Surrogate-model predictions

[estimated r²SCAN+rVV10] film of hexagonal TaS2 (0001) on perovskite PrScO3 (001) (remark: this method failed a lab check: work of separation): work of separation = 1 J/m²
[estimated r²SCAN+rVV10] film of CsCl-type NdHg (100) on trigonal Si3N4 (10-10) (remark: this method failed a lab check: work of separation): work of separation = 3.2 J/m²
[estimated r²SCAN+rVV10] film of tetragonal Ti5Se4 (100) on cubic CoAl (111): work of separation = 2.6 J/m²
[estimated r²SCAN+rVV10] film of bcc Nb (110) on orthorhombic CrB (021): work of separation = 6.6 J/m²
[estimated r²SCAN+rVV10] Pnma LaScO3(100) on R-3m NaYS2(10-14): work of separation = 1 J/m²
[estimated r²SCAN+rVV10] P63/mmc Sm(0001) on Fd-3m YPt2(111): work of separation = 3.3 J/m²
[estimated r²SCAN+rVV10] film of cubic NaBr (110) on orthorhombic SrHfO3 (001): work of separation = 1.1 J/m²
[estimated r²SCAN+rVV10] film of C15 YRh2 (100) on AlB2-type YSi2 (10-10): work of separation = 3.7 J/m²
[estimated r²SCAN+rVV10] film of trigonal Ti2O (0001) on tetragonal ZrO2 (001) (remark: this method failed a lab check: work of separation): work of separation = 3.7 J/m²
[estimated r²SCAN+rVV10] I4/mcm Cr5B3(101) on Fd-3m LaRh2(110): work of separation = 4.4 J/m²
[estimated r²SCAN+rVV10] film of cubic Nb3Sn (111) on trigonal CaCd2As2 (0001) (remark: this method failed a lab check: work of separation): work of separation = 2.4 J/m²
[estimated r²SCAN+rVV10] film of hexagonal Mg (0001) on cubic K2SiF6 (111) (remark: this method failed a lab check: work of separation): work of separation = 0.1 J/m²
[estimated r²SCAN+rVV10] film of orthorhombic YSi (111) on hexagonal Hf (0001): work of separation = 3 J/m²
[estimated r²SCAN+rVV10] I4/mmm Ba2HfS4(110) on I4/m Ga2Te5(100): work of separation = 0.3 J/m²
[estimated r²SCAN+rVV10] Pnma Cr3C2(001) on R-3c PrAlO3(01-12) (remark: this method failed a lab check: work of separation): work of separation = 1.9 J/m²
[estimated r²SCAN+rVV10] Im-3m Na(110) on Fm-3m HfB12(100): work of separation = 1.5 J/m²
[estimated r²SCAN+rVV10] film of monoclinic V2O5 (001) on orthorhombic BaCO3 (001): work of separation = 0.3 J/m²
[estimated r²SCAN+rVV10] film of cubic La (110) on hexagonal LaCu2 (10-11): work of separation = 2 J/m²
[estimated r²SCAN+rVV10] film of fcc Th (100) on monoclinic Ca3V2O8 (11-2) (remark: this method failed a lab check: work of separation): work of separation = 1.8 J/m²
[estimated r²SCAN+rVV10] film of tetragonal NbPd3 (101) on rhombohedral KNdS2 (0001) (remark: this method failed a lab check: work of separation): work of separation = 0.6 J/m²
[estimated r²SCAN+rVV10] film of hexagonal BN (0001) on cubic InP (111)A: work of separation = 0.3 J/m²
[estimated r²SCAN+rVV10] film of tetragonal CuBSe2 (103) on monoclinic Ta2O5 (111): work of separation = 0.6 J/m²
[estimated r²SCAN+rVV10] Fd-3m ScNi2(111) on Im-3m Fe(100): work of separation = 3.8 J/m²
[estimated r²SCAN+rVV10] Pm-3m Po(100) on Pm-3m Ti3AlC(100): work of separation = 2 J/m²